Estimated by a model fitted to DFT

With estimated r2SCAN+rVV10, we obtain for a film of W(110) (Im-3m) on hexagonal Li₃N(10-10) (remark: this method failed a lab check: work of separation) a work of separation of 1.95 J/m².
Calculations on a film of hexagonal MgB₂(10-10) on hexagonal RhTe(10-11) with estimated r2SCAN+rVV10 yield a work of separation of 3.34 J/m².
Calculations on a film of tetragonal PbF₄(001) on trigonal SnS₂(0001) with estimated r2SCAN+rVV10 yield a work of separation of 0.2 J/m².
Calculations on Ce(001) on Y-ended YB2(11−21) (aluminium diboride structure) with estimated r2SCAN+rVV10 (remark: this method has passed no lab check, and failed one on pairs that react) yield a work of separation of 1.91 J/m².
With estimated r2SCAN+rVV10, we obtain for a film of hexagonal Hf₅Si₃(10-10) on tetragonal TiH₂(112) a work of separation of 3.73 J/m².
With estimated r2SCAN+rVV10, we obtain for a film of cubic Th(100) on orthorhombic TiGe₂(010) a work of separation of 2.4 J/m².
Calculations on Ag(001) deposited on LaAlO₃(10−14) with estimated r2SCAN+rVV10 (remark: this method failed a lab check: a work of adhesion's change between two substrates) yield a work of separation of 0.81 J/m².
With estimated r2SCAN+rVV10, we obtain for a film of cubic Ta(100) on rhombohedral CrGeTe₃(0001) (remark: this method failed a lab check: work of separation) a work of separation of 2.18 J/m².
Calculations on P4/nmm TaMoN(001) on P4132 Mo3Al2C(100) with estimated r2SCAN+rVV10 yield a work of separation of 2.8 J/m².
With estimated r2SCAN+rVV10, we obtain for Fm-3m Ca(111) on F-43m BeS(110) (remark: this method failed a lab check: work of separation) a work of separation of 0.74 J/m².
Calculations on a film of cubic TbZn(100) on cubic Ni₃Si(111) with estimated r2SCAN+rVV10 yield a work of separation of 3.56 J/m².
Calculations on Pt(111) deposited on LiCl(001) with estimated r2SCAN+rVV10 (remark: this method failed a lab check: a work of adhesion's change between two substrates) yield a work of separation of 0.57 J/m².